Estimates from a network trained on simulations for materials that may not exist (not first-principles results):

When orthorhombic Al6IrGa5 (Immm) is calculated with ML-r2SCAN meta-GGA, the ħω_p,min is 4.6 eV. When OsF3 (P63/mcm) is calculated with ML-r2SCAN+D3, the E(lowest non-FM order) − E(FM) is 0 meV per magnetic atom. We ran ML-r2SCAN+rVV10 shifted to the HSE06 gap on orthorhombic La3AlSe6 (Cmc2_1) and found that its zero-frequency electronic birefringence Δn(0) is 0.04. We ran ML-r2SCAN+rVV10 on NiRhTaTe2 (Ccce) and found that its modulus of elasticity is 69 GPa. When cubic BaF2 (Fm-3m) is calculated with ML-r2SCAN shifted to the HSE06 gap, the optical constant n at 589 nm is 1.5. We ran ML-r2SCAN + spin-orbit coupling on orthorhombic K6TiZn3Si2O12 (Pmc2_1) and found that its r2SCAN gap with SOC is 3.6 eV. When triclinic C2H14F2CuN10O14 (P-1) is calculated with ML-r2SCAN+rVV10, the cohesive energy is 3.8 eV atom⁻¹. When tetragonal Sc3Ir2Pd (P4/mmm) is calculated with ML-r2SCAN meta-GGA, the modulus of elasticity is 163 GPa. We ran ML-r2SCAN meta-GGA on tetragonal Ge4N3P (P4/mmm) and found that its electronic DOS g(EF) is 0.23 per eV per atom. When the point defect Vac_As× in orthorhombic As2S3 (Pnma) (As-rich limit) is calculated with ML-r2SCAN+rVV10, the unrelaxed defect formation energy is 3.4 eV. We ran ML-r2SCAN+rVV10 on triclinic (CTaS3I)(AsF6) (P-1) and found that its energy distance from the lowest conduction band to the next is 0.3 eV. We ran ML-r2SCAN meta-GGA on orthorhombic Lu3Hf3FeTe2 (Amm2) and found that its transverse elastic wave velocity vt is 2.1 km/s. We ran ML-HSE06 hybrid DFT on Li6BeZn2P16 (P21) and found that its optical index n is 2.7. When hexagonal NbV6Ge6 (P6/mmm) is calculated with ML-r2SCAN meta-GGA, the K/G is 1.4. We ran ML-r2SCAN meta-GGA on tetragonal BaSr3Ca3Zn3Bi2 (P4mm) and found that its absorptive part of the interband relative permittivity at 0.5 eV is 30. When tetragonal BaY2MnSe5 (I4/mcm) is calculated with ML-r2SCAN and PBEsol+U, the highest longitudinal-optic (LO) polar mode frequency is 285 cm-1.